Approximate values from a learned model for possibly hypothetical materials

Formula, Theory, Remark, Electron barrier from the first layer into the second [eV]
"Ga₀.₅₆₂₅Al₀.₄₃₇₅Sb/Al₀.₅₆₂₅In₀.₄₃₇₅Sb, pseudomorphic on InAs(110)", ML-HSE06 with spin–orbit coupling, this method failed a lab check, -0.03
"Al₀.₆₈₇₅Ga₀.₃₁₂₅As₀.₅₆₂₅P₀.₄₃₇₅/Al₀.₈₇₅In₀.₁₂₅As, pseudomorphic on GaAs₀.₈₇₅Sb₀.₁₂₅(001)", ML-HSE06 with spin–orbit coupling, this method failed a lab check, 0.16
In0.125Ga0.875As/Al0.25Ga0.75As0.375P0.625 on In0.25Al0.75As(001), ML-HSE06 with spin–orbit coupling, this method failed a lab check, 0.36
"Hg₀.₂₅Mg₀.₇₅S₀.₇₅Se₀.₂₅/AlSb₀.₃₁₂₅As₀.₆₈₇₅, pseudomorphic on GaSb(001)", ML-HSE06 with spin–orbit coupling, this method failed a lab check, 0.47